# ML estimates for materials that may not exist (not first-principles results)

## rhombohedral OsMoSr<sub>2</sub>O<sub>6</sub> [R-3, rhombohedral]
ML-r2SCAN+U results
hole mass: 1.82 m_e